Estimates from a network trained on simulations for real and hypothetical materials (not calculations).

crystal  symmetry  theory  remark  amorphous limit of the lattice thermal conductivity [W/(m K)]
YBi2MoO8  Cmmm  ML-DFT (r2SCAN)  probably metallic, and in good metals electrons carry most of the heat  1.07
In3Po8Sb6Te4  P-3m1  ML-r²SCAN+rVV10  probably metallic, and in good metals electrons carry most of the heat  0.300
SrCu₂GeP  P4/mmm, no. 123  ML-DFT (r2SCAN)  probably metallic, and in good metals electrons carry most of the heat  0.87
Zr13SiC2  Cmmm  ML-DFT (r2SCAN)  probably metallic, and in good metals electrons carry most of the heat  0.811
La3Pt4In2Ge2  P-3m1  ML-DFT (r2SCAN)  probably metallic, and in good metals electrons carry most of the heat  0.462
Sc₅Ir₄Sn  P4/mmm, no. 123  ML-DFT (r2SCAN)  probably metallic, and in good metals electrons carry most of the heat  0.780
Ba3NiNb2O9  P63/mmc  ML-r²SCAN+U  -  1.20
Mo₃Al₄B₂  Cmmm, no. 65  ML-DFT (r2SCAN)  probably metallic, and in good metals electrons carry most of the heat  1.70
Zn4GaAlAs2Se4  P21/c  ML-DFT (r2SCAN)  -  0.667
Ag5(PO4)S  P4/nmm  ML-DFT (r2SCAN)  -  0.703
Sm₄Co₂N₃  P2/m, no. 10  ML-DFT (r2SCAN)  probably metallic, and in good metals electrons carry most of the heat  0.87
Na₄AlNH₄  P3₁, no. 144  ML-r²SCAN+rVV10  -  1.26